ML-HSE06 hybrid DFT gives Li_Be in Be2Si2AsP3 [C2, no. 5] (remark: further charges may be stable) an ε(0/-1) − E_v of 0.06 eV.

ML-HSE06 hybrid DFT gives Sn on Sb's site in AgSnSbMoO7 [P21/m] (remark: further charges may be stable) an ε(0/-1) − E_v of 1.50 eV.

ML-HSE06 hybrid DFT gives Zn on Ca's site in Sr2CdCaSe2S2 [Fmm2] (remark: further charges may be stable) an ε(0/-1) − E_v of 2.87 eV.

ML-DD-RSH-CAM gives Va_O in NbTlO4 [P2/c, no. 13] (remark: further charges may be stable) an ε(0/-1) − E_v of 3.65 eV.

ML-HSE06 hybrid DFT gives Hf on Al's site in InAlSb2 [R3m] (remark: further charges may be stable) an ε(0/-1) − E_v of 1.10 eV.

ML-r2SCAN+rVV10 with HSE06 band edges gives interstitial Se in MgAl2Se4 [R-3m] (remark: further charges may be stable) an ε(0/-1) − E_v of 1.35 eV.

ML-DD-RSH-CAM gives Va_N in calcium cyanamide [P63/mmc, no. 194] (remark: further charges may be stable) an ε(0/-1) − E_v of 5.54 eV.

ML-DD-RSH-CAM gives Va_S in Ge8O7S [P-1, no. 2] (remark: further charges may be stable) an ε(0/-1) − E_v of 1.98 eV.

ML-r2SCAN with HSE06 band edges gives Nb_Be in Be7Si2O11 [P21, no. 4] (remark: further charges may be stable) an ε(0/-1) − E_v of 6.52 eV.

ML-HSE06 hybrid DFT predicts that C_H in C10H6O4 [Fdd2, no. 43] (remark: further charges may be stable) has an ε(0/-1) − E_v of 2.46 eV.

ML-r2SCAN with HSE06 band edges gives Si_N in Nb2Mg7Si3N12 [C2/c, no. 15] (remark: further charges may be stable) an ε(0/-1) − E_v of 1.90 eV.

ML-HSE06 hybrid DFT gives Mo_Cl in KZn2BO3Cl2 [R32, no. 155] (remark: further charges may be stable) an ε(0/-1) − E_v of 4.39 eV.

ML-DD-RSH-CAM predicts that Va_S in ScCuSrS3 [Cmcm, no. 63] (remark: further charges may be stable) has an ε(0/-1) − E_v of 2.36 eV.

ML-HSE06 hybrid DFT gives N_Ge in germanium nitride [Fd-3m, no. 227] (remark: further charges may be stable) an ε(0/-1) − E_v of 2.19 eV.

ML-DD-RSH-CAM predicts that N_O in Ag2SrGeO4 [P3221, no. 154] (remark: further charges may be stable) has an ε(0/-1) − E_v of 2.24 eV.

ML-r2SCAN with HSE06 band edges gives N on O's site in BaFeO2 [Cmcm] (remark: further charges may be stable) an ε(0/-1) − E_v of 1.14 eV.

ML-DD-RSH-CAM gives Li_Hg in Cd7HgTe8 [F-43m, no. 216] (remark: further charges may be stable) an ε(0/-1) − E_v of 0.04 eV.

ML-r2SCAN with HSE06 band edges gives Fe_Ga in gallium tantalate [P2/c, no. 13] (remark: further charges may be stable) an ε(0/-1) − E_v of 3.85 eV.

ML-r2SCAN with HSE06 band edges predicts that Ti_Ce in TiCeRbS4 [P21/m, no. 11] (remark: further charges may be stable) has an ε(0/-1) − E_v of 2.31 eV.

ML-r2SCAN with HSE06 band edges predicts that Ti_Ge in TiGeO3 [R-3c, no. 167] (remark: further charges may be stable) has an ε(0/-1) − E_v of 1.82 eV.

ML-HSE06 hybrid DFT predicts that Zn on Se's site in BeZnSe2 [Pmn21] (remark: further charges may be stable) has an ε(0/-1) − E_v of 2.28 eV.

ML-HSE06 hybrid DFT predicts that Sb on Si's site in In2SiS [I-42d] (remark: further charges may be stable) has an ε(0/-1) − E_v of 1.48 eV.

ML-HSE06 hybrid DFT predicts that Bi_Se in Ga5P3Se3 [Pmm2, no. 25] (remark: further charges may be stable) has an ε(0/-1) − E_v of 0.72 eV.

ML-DD-RSH-CAM predicts that B_Al in AlGa3O6 [P-1, no. 2] (remark: further charges may be stable) has an ε(0/-1) − E_v of 6.31 eV.